## CaSb2Zn2 (space group P-3m1, #164)
ML-r²SCAN+rVV10 and HSE06 results
frequency ω of the strongest infrared-active mode: 176 cm⁻¹

## Ba3HfS8SrTi (space group R-3m, #166)
ML-r²SCAN+rVV10 and r²SCAN results
frequency ω of the strongest infrared-active mode: 209 cm⁻¹

## Al6Ba5O14 (space group P-1, #2)
ML-r2SCAN results
frequency ω of the strongest infrared-active mode: 725 cm⁻¹

## Cr2F9O3ScW2 (space group R32, #155)
ML-r²SCAN+U and HSE06 results
frequency ω of the strongest infrared-active mode: 583 cm⁻¹

## CdS2Zn (space group R32, #155)
ML-r²SCAN+rVV10 and PBEsol+U results
frequency ω of the strongest infrared-active mode: 247 cm⁻¹

## Cu3NbOSe3 (space group R3m, #160)
ML-r2SCAN results
frequency ω of the strongest infrared-active mode: 704 cm⁻¹

## AlAs4CdGaSi (space group P-421m, #113)
ML-r2SCAN results
frequency ω of the strongest infrared-active mode: 378 cm⁻¹

## Ba2HgS5 (space group Pnma, #62)
ML-r2SCAN results
frequency ω of the strongest infrared-active mode: 209 cm⁻¹

## Al2CaTe4 (space group P4/nbm, #125)
ML-r²SCAN+rVV10 and r²SCAN results
frequency ω of the strongest infrared-active mode: 283 cm⁻¹

## trirhenium nonachloride (space group R-3m, #166)
ML-r²SCAN+rVV10 and r²SCAN results
frequency ω of the strongest infrared-active mode: 334 cm⁻¹

## Cd2(TeO3)F2 (space group Pnma)
ML-r2SCAN results
frequency ω of the strongest infrared-active mode: 565 cm⁻¹

## Cd4YGaO7 (space group P63/mmc)
ML-r2SCAN results
frequency ω of the strongest infrared-active mode: 309 cm⁻¹

## magnesium dioxide (space group R3m, #160)
ML-r2SCAN results
frequency ω of the strongest infrared-active mode: 357 cm⁻¹

## spinel zinc rhodate
ML-r²SCAN+U and HSE06 results
frequency ω of the strongest infrared-active mode: 543 cm⁻¹

## CdTiS3 (space group R-3)
ML-PBEsol+U results
frequency ω of the strongest infrared-active mode: 198 cm⁻¹

## Ge3N4O3Y2 (space group P-421m, #113)
ML-r2SCAN results
frequency ω of the strongest infrared-active mode: 690 cm⁻¹

## KAsSe2 (space group P-1)
ML-r²SCAN+rVV10 and r²SCAN results
frequency ω of the strongest infrared-active mode: 189 cm⁻¹

## GdAsO3 (space group Pnma)
ML-PBEsol+U results
frequency ω of the strongest infrared-active mode: 498 cm⁻¹

## Al2O19Zr8 (space group P-4m2, #115)
ML-r2SCAN results
frequency ω of the strongest infrared-active mode: 415 cm⁻¹

## BeCdSe2 (space group R3m, #160)
ML-r²SCAN+rVV10 and r²SCAN results
frequency ω of the strongest infrared-active mode: 430 cm⁻¹

## Ba2MoO9SmTi2 (space group P-1, #2)
ML-r²SCAN+U and HSE06 results
frequency ω of the strongest infrared-active mode: 291 cm⁻¹

## AgF8Tl2 (space group C2/m, #12)
ML-r²SCAN+rVV10 and HSE06 results
frequency ω of the strongest infrared-active mode: 416 cm⁻¹

## Y3ScTe2S2O16 (space group P-4m2)
ML-r²SCAN and HSE06 results
frequency ω of the strongest infrared-active mode: 934 cm⁻¹

## cesium hexabromoselenate(IV) (space group Fm-3m, #225)
ML-r²SCAN+rVV10 and r²SCAN results
frequency ω of the strongest infrared-active mode: 192 cm⁻¹